Estimates, from a fitted model

ML-estimated static permittivity
Mn1 Mo1 O6 Te1 (space group P2$_1$2$_1$2): 15
Gd4 H2 O7: 20
Ca2 O6 Te1 Zn1: 15
CdTe$_{0.5}$S$_{0.5}$: 10
Fe1 O7 Si2 Sr2: 9
I1 Nb1 Sb2: 19
RbCo0.7Ni0.3F3: 6.3
Mg1 O8 Sb2 Zr1: 15